Surrogate-model predictions

[estimated HSE] 4H-silicon carbide (P6₃mc, No. 186), Au–B defect pair (Au_Si–B_Si): binding energy (positive if they attract) (Fermi level at the conduction band's bottom) = -0.87 eV